Predictions of a model fitted to DFT

ML-r2SCAN meta-GGA run on BaCa2Ag6 (P6/mmm) finished: reflectance (633 nm) = 65.2 %
ML-r2SCAN meta-GGA run on SrHg (Pm-3m) finished: reflectance (633 nm) = 70.6 %
ML-r2SCAN meta-GGA run on VMoRh2 (C2/m) finished: reflectance (633 nm) = 65.6 %
ML-r2SCAN meta-GGA run on Y3Co2Ti3 (Cmm2) finished: reflectance (633 nm) = 54.5 %
ML-r2SCAN meta-GGA run on V4WMo3 (Pmmm) finished: reflectance (633 nm) = 59.1 %
ML-r2SCAN meta-GGA run on MgV3C (Pm-3m) finished: reflectance (633 nm) = 54.2 %
ML-r2SCAN meta-GGA run on V5Al2Ge (I4/mcm) finished: reflectance (633 nm) = 54.2 %
ML-r2SCAN meta-GGA run on La3Mg8Zn6Ga8Ir3 (P2/c) finished: reflectance (633 nm) = 59.4 %
ML-r2SCAN+rVV10 run on Zr3Ir4Sb4 (C2/m) finished: reflectance (633 nm) = 46.0 %
ML-r2SCAN meta-GGA run on YScGe4Rh2 (R-3m) finished: reflectance (633 nm) = 49.5 %
ML-r2SCAN meta-GGA run on PrPdAg (Cmcm) finished: reflectance (633 nm) = 51.6 %
ML-r2SCAN meta-GGA run on Ca3Pt4Sb4 (I-43m) finished: reflectance (633 nm) = 44.7 %
ML-r2SCAN meta-GGA run on Pd5Ag2Au5 (P-4m2) finished: reflectance (633 nm) = 60.2 %
ML-r2SCAN meta-GGA run on NaHf3N4 (Pm-3m) finished: reflectance (633 nm) = 9.9 %
ML-r2SCAN meta-GGA run on Y4Sc2Sn2Pt3 (P63/mmc) finished: reflectance (633 nm) = 49.9 %
ML-r2SCAN meta-GGA run on Mn8Rh2Pt (C2/m) finished: reflectance (633 nm) = 57.4 %
ML-r2SCAN meta-GGA run on CoAsS2 (R-3m) finished: reflectance (633 nm) = 50.4 %
ML-r2SCAN meta-GGA run on CoGa7 (Fm-3m) finished: reflectance (633 nm) = 76.3 %
ML-r2SCAN meta-GGA run on RhPd3Al2 (Pmc21) finished: reflectance (633 nm) = 60.8 %
ML-r2SCAN+rVV10 run on Ca6CuO (C2/m) finished: reflectance (633 nm) = 68.2 %
ML-r2SCAN meta-GGA run on LaAu8Ga4 (I4/mmm) finished: reflectance (633 nm) = 72.3 %
ML-r2SCAN meta-GGA run on Pt5RhGa2 (Pbam) finished: reflectance (633 nm) = 61.1 %
ML-r2SCAN meta-GGA run on Ca12MgPd2Pb9 (Pnma) finished: reflectance (633 nm) = 55.2 %
ML-r2SCAN meta-GGA run on Ca2MgAu4Si3 (P-4m2) finished: reflectance (633 nm) = 50.1 %
ML-r2SCAN meta-GGA run on SrAu4V6 (I-42m) finished: reflectance (633 nm) = 53.3 %
ML-r2SCAN meta-GGA run on YNi3Si7 (R-3c) finished: reflectance (633 nm) = 56.0 %
ML-r2SCAN meta-GGA run on Sr5Zn14Ni10Pt3 (P1) finished: reflectance (633 nm) = 60.5 %
ML-r2SCAN meta-GGA run on Y4In7Ga14Fe6Au3 (R-3m) finished: reflectance (633 nm) = 57.4 %
ML-r2SCAN meta-GGA run on Zr2CuAl5 (Pbam) finished: reflectance (633 nm) = 47.6 %
ML-r2SCAN+rVV10 run on Ca3MnO (Pm-3m) finished: reflectance (633 nm) = 34.8 %
ML-r2SCAN meta-GGA run on Zn2RhPt (I4/mmm) finished: reflectance (633 nm) = 56.9 %
ML-r2SCAN+rVV10 run on Ir3O4 (P-3m1) finished: reflectance (633 nm) = 35.1 %